Surrogate-model predictions

* P-3m1 silicon ditelluride (0001)/P6_3/mmc vanadium phosphide (10-10) interface: ML-r2SCAN+rVV10 work of separation 0.56 J/m²